Estimates, from a fitted model

For each compound: ML-estimated formation energy [eV per atom]; ML-estimated thermal expansion coefficient [10⁻⁶/K]; ML-estimated H_V [gigapascals]; ML-estimated modulus of compression [gigapascals]
Al₃Co = -0.40 12.4 6.9 120
YRh₃O₆ = -1.7 7.7 13.4 210
Hf₂Te = -0.66 10.4 3.25 80
Nb₃Y (space group Pm3̄n, no. 223) = -0.01 8.5 2.78 130
CuLi2S2 = -1.0 24.9 1.60 50
CePt3 = -0.9 10.6 4.05 170
HCo (space group Pm3̄m, no. 221) = 0.01 13.7 5.7 200
ScClO = -3.3 11.8 3.94 43
YScNi₂ = -0.42 13.8 3.59 90
Tb₂HgO₄ = -2.9 8.7 5.4 120
Ti₀.₇₅Mg₀.₂₅H₁.₅ = -0.44 13.2 5.8 110
aluminum monosulfide = -1.2 12.0 2.46 32
ErScO3 = -3.9 8.7 9.2 180
Na₃Ga₂I₆Cl₃ = -1.2 29.1 0.79 12
silver phosphide = 0.03 20.0 1.87 80
EuFe₂ = 0.00 14.8 3.10 80
Ga3PbF13 = -2.6 17.0 3.46 36
RbP₃ = -0.33 29.9 2.23 13
Li₃MoN₃ = -0.70 18.6 4.57 59
Tb₂Ge₂Se₇ = -1.1 10.2 2.55 45
Zr2Mn17N3 = -0.34 14.6 8.1 140
Sr₂OF₂ = -3.8 17.0 2.99 77
YSi3Ni3 = -0.72 11.4 8.6 150
GaW3 = -0.03 6.1 11.3 280
BaTi3H2O8 = -2.9 9.7 6.0 90
titanium(III) sulfide (space group R3̄c, no. 167) = -1.6 13.6 5.4 90
NaHN₃ = -0.02 35.9 0.71 18
Ca₆Ta₆FeMoO₂₄ = -3.1 7.3 7.1 130
Bi₂.₀₂₂₅La₀.₀₆₂₅S₃ = -0.36 16.1 1.34 38
HfCu₂ = -0.18 11.1 3.95 130
DyAl₃ = -0.45 15.2 2.19 77
Se₀.₈₃Te₀.₁₇ = -0.01 28.2 0.87 17